A fitted model's guesses for real and hypothetical materials (not calculations).

ML-DFT (PBEsol) run on Ti8NbNi18 (#5) finished: bulk modulus = 209 GPa
ML-r2SCAN+rVV10 with HSE06 band edges run on P4/nmm ThOS(001) on Ia-3 Y2O3(110), fit 2 finished: valence offset (film less substrate) = 0.83 eV
ML-r2SCAN with hybrid band edges run on Nb0.6Ti0.4O2.3/GaN interface (remark: a learned potential made the glass; this method failed a lab check) finished: electron barrier = 0.73 eV
ML-DFT (r2SCAN) run on SrMg5GeO9 (#107) finished: estimated band gap = 2.68 eV
ML-r2SCAN+rVV10 run on RuO2(100)/BaSnO3(100), lattice match 2 (remark: this method failed a lab check) finished: work of separation = 1.37 J/m²
ML-r2SCAN+U and HSE06 run on BiW7(P2O7)8 (P-1) finished: static permittivity = 8.6
ML-DFT (r2SCAN) run on CdP (#225), (100) slab finished: work function = 4.66 eV
ML-HSE06 + spin-orbit coupling run on Ge/SiGe (Ge content 18.75%) heterojunction on Si(110) (remark: this method failed a lab check) finished: hole barrier from the first layer into the second = 0.89 eV